ML-DFT-r2SCAN gives trigonal Pd6Ga4AlMg4 [P3m1, #156] a formation energy of -0.64 eV per atom.
ML-DFT-r2SCAN gives monoclinic Co3Fe3Ta5Li [C2/m, #12] a bulk modulus of 172 GPa.
ML-DFT-r2SCAN gives tetragonal Rh9V2Mg(0 0 1) [P4/mmm, #123] a surface energy of 2.17 J/m².
ML-DFT-r2SCAN gives TiO2–MgO–SiO2–Ta2O5 glass (48.4 mol% TiO2, 30.5 mol% MgO, 15.8 mol% SiO2, 5.3 mol% Ta2O5) (remark: a learned potential made the glass) a formation energy of -2.95 eV/atom.
ML-r2SCAN+rVV10 with HSE06 band edges gives orthorhombic ZrSi (010) on cubic CdSe (100) (remark: this method failed a lab check) an electron barrier of 0.25 eV.
ML-DFT-r2SCAN predicts that the a-HfO2/Mo3Zn interface (remark: a learned potential made the glass; this method failed a lab check) has an effective work function of 3.88 eV.
ML-HSE06 + SOC predicts that the Cd0.1875Mg0.8125S–InAs0.25P0.75 heterointerface, strained to GaAs (001) (remark: this method failed a lab check) has a hole barrier from the first layer into the second of -2.09 eV.
ML-DFT-r2SCAN predicts that Ge7Si37Te56 glass (at.%) (remark: a learned potential made the glass) has a static dielectric constant of 11.9.
ML-r2SCAN+rVV10 gives the As (01-12)–α-In2Se3 monolayer (tetrahedral In down) interface a unrelaxed work of separation of 0.28 J/m².
ML-DFT-r2SCAN gives B2O3–Sc2O3–Nb2O5 glass (63 mol% B2O3, 21 mol% Sc2O3, 16 mol% Nb2O5) (remark: a learned potential made the glass) a static dielectric constant of 8.9.
an ML model of a dielectric-dependent hybrid + SOC predicts that the KTa0.75Nb0.25O3–SrTiO3 heterointerface, strained to SrTiO3 (001) (remark: this method failed a lab check) has an electron barrier from the first layer into the second of 0.32 eV.
ML-r2SCAN+U and HSE06 gives rhombohedral ZrSr2GeO6 [R-3, #148] an electronic permittivity of 3.89.